These calculated values have been blurred a little, so none is exact.

According to approximate HSE06, the E(impurity at interface) − E(impurity in bulk Si) for Be_Si at the GaP/Si(001) heterointerface (at a coverage of 1.69 × 10¹⁴ atoms cm⁻²) equals -1.19 eV.
Estimated E(impurity at interface) − E(impurity in bulk Si) for Se in place of Ge or Si at the interface of Si0.5Ge0.5 on Si(110) (0.6×10¹⁴ per cm²) (remark: the alloy is an ordered stand-in) (approximate r2SCAN): -0.01 eV.
The approximate r2SCAN number for the impurity segregation energy (interface minus bulk Si₀.₅Ge₀.₅) of substitutional Al on Ge or Si sites at the Si₀.₅Ge₀.₅/Si(001) interface (at a coverage of 1.69 × 10¹⁴ atoms cm⁻²) (remark: the alloy is an ordered stand-in) is 0.0 eV.
Using approximate r2SCAN, we find that the E(impurity at interface) − E(impurity in bulk Si) for Cu (interstitial) at the boundary between the Si₀.₅Ge₀.₅ layer and the underlying Si(111) (at a coverage of 1.95 × 10¹⁴ atoms cm⁻²) (remark: another sort of site lies lower; the alloy is an ordered stand-in) is 0.0 eV.
The approximate r2SCAN impurity segregation energy (interface minus bulk In₀.₅Al₀.₅As) for P in place of As at the interface of In0.5Al0.5As on In0.5Ga0.5As(001) (0.72×10¹⁴ per cm²) is about 0.03 eV.
With approximate HSE06, the E(impurity at interface) − E(impurity in bulk Ge) for H as an interstitial at the interface of Ge on Si0.25Ge0.75(001) (1.59×10¹⁴ per cm²) (remark: the alloy is an ordered stand-in) is about -0.1 eV.
With exchange and correlation described by approximate r2SCAN, the impurity segregation energy (interface minus bulk In₀.₅Ga₀.₅P) for Te replacing P at the interface between In₀.₅Al₀.₅P and the In₀.₅Ga₀.₅P(001) substrate (at a coverage of 1.55 × 10¹⁴ atoms cm⁻²) is about 0.05 eV.
The entry for Cu_i at the AlAs/GaAs(001) heterointerface (at a coverage of 1.56 × 10¹⁴ atoms cm⁻²) records the approximate r2SCAN impurity segregation energy (interface minus bulk AlAs) as about -0.04 eV.
What does approximate HSE06 give for the impurity segregation energy (interface minus bulk Si₀.₅Ge₀.₅) of substitutional P on Ge or Si sites at the Si₀.₅Ge₀.₅/Si(001) interface (at a coverage of 1.69 × 10¹⁴ atoms cm⁻²) (remark: the alloy is an ordered stand-in)? about -0.09 eV.
Going by approximate r2SCAN, the impurity segregation energy (interface minus bulk In₀.₂₅Ga₀.₇₅As) for Sb replacing As at the interface between In₀.₂₅Ga₀.₇₅As and the GaAs(001) substrate (at a coverage of 0.78 × 10¹⁴ atoms cm⁻²) should be about -0.1 eV.
When B in place of Al or Ga at the interface of AlN on GaN(0001) (2.85×10¹⁴ per cm²) is treated with approximate HSE06, the impurity segregation energy (interface minus bulk AlN) is -0.13 eV.
The approximate HSE06 result for the impurity segregation energy (interface minus bulk GaN) of Sc in place of Al or Ga at the interface of AlN on GaN(0001) (2.85×10¹⁴ per cm²) is -0.06 eV.
For the impurity segregation energy (interface minus bulk GaAs) of O replacing As at the interface between In₀.₂₅Ga₀.₇₅As and the GaAs(001) substrate (at a coverage of 0.78 × 10¹⁴ atoms cm⁻²), approximate r2SCAN yields about -0.41 eV.
The approximate HSE06 data give the impurity segregation energy (interface minus bulk Si₀.₅Ge₀.₅) for substitutional Tl on Ge or Si sites at the Si₀.₅Ge₀.₅/Si(110) interface (at a coverage of 1.19 × 10¹⁴ atoms cm⁻²) (remark: the alloy is an ordered stand-in) as -0.01 eV.
Approximate r2SCAN puts the impurity segregation energy (interface minus bulk Si₀.₅Ge₀.₅) for substitutional Ga on Ge or Si sites at the Si₀.₅Ge₀.₅/Si(110) interface (at a coverage of 0.6 × 10¹⁴ atoms cm⁻²) (remark: the alloy is an ordered stand-in) at about 0.01 eV.
For the impurity segregation energy (interface minus bulk GaN) of O in place of N at the interface of In0.25Ga0.75N on GaN(0001) (0.95×10¹⁴ per cm²), approximate r2SCAN yields -0.49 eV.
In this work, the impurity segregation energy (interface minus bulk In₀.₅Al₀.₅P) for Cu_i at the In₀.₅Al₀.₅P/In₀.₅Ga₀.₅P(001) heterointerface (at a coverage of 0.78 × 10¹⁴ atoms cm⁻²) at the approximate r2SCAN level is 0.00 eV.
